Estimated by a model fitted to DFT

Calculations on a complex of an O interstitial and La incorporated on the Hf sublattice in ferroelectric orthorhombic hafnium(IV) oxide with estimated HSE06 hybrid DFT yield an association energy (neutral pair from neutral constituents, positive means attraction) of 0.83 eV.